Estimates from a network trained on simulations for known or invented materials (not calculations)

amorphous Ga2O3–La2O3–B2O3 (65 mol% Ga2O3, 27 mol% La2O3, 8 mol% B2O3) by ML-r²SCAN+rVV10 (remark: a learned potential made the glass) → Young's modulus 88 GPa
Pm-3m ScAl3(110) on Pna21 LiB3O5(100) by ML-r²SCAN+rVV10 (remark: this method failed a lab check) → W_sep 0.82 J/m²